Surrogate-model predictions

4H-SiC, Au-Be pair (Au_Si–Be_Si) / ML-HSE06 hybrid DFT / pairing energy ((Au_Si-Be_Si)⁴⁻ formed from Au_Si²⁻ + Be_Si²⁻, > 0 is attractive) -1.32 eV
m-HfO2, Sr-Te pair (Sr_Hf–Te_O) / surrogate HSE06 hybrid DFT / pairing energy (Fermi level at the host's own trapped hole's level, > 0 is attractive) 0.6 eV
zinc-blende SiGe (F-43m, #216), Sn-O pair (Sn_Ge–O_i), ordered alloy structure / ML-predicted HSE06 hybrid DFT / pairing energy (neutral pair from neutral constituents, > 0 is attractive) 0.02 eV
hexagonal La2O3 (P-3m1), Ga on O's site next to Ge on La's site / estimated HSE06 hybrid DFT / pairing energy ((Ga_O-Ge_La)²⁺ formed from Ga_O⁺ + Ge_La⁺, > 0 is attractive) 2.01 eV
C (Fd-3m), Ba on C's site next to Be on C's site / ML-predicted HSE06 hybrid DFT / pairing energy ((Ba_C-Be_C)⁻ formed from Ba_C⁰ + Be_C⁻, > 0 is attractive) 5.74 eV
c-In2O3, Si-O pair (Si_O–O_i) / ML-estimated HSE06 hybrid DFT / pairing energy (neutral pair from neutral constituents, > 0 is attractive) 2.8 eV
beta-Si3N4, Cr-O pair (Cr_i–O_i) / ML-HSE06 hybrid DFT / pairing energy ((Cr_i-O_i)⁻ formed from Cr_i⁺ + O_i²⁻, > 0 is attractive) 2.17 eV
HfZrO4 (Pc, #7), Sb-H pair (Sb_Hf–H_i), ordered alloy structure / estimated HSE06 hybrid DFT / pairing energy ((Sb_Hf-H_i)²⁺ formed from Sb_Hf⁺ + H_i⁺, > 0 is attractive) -0.07 eV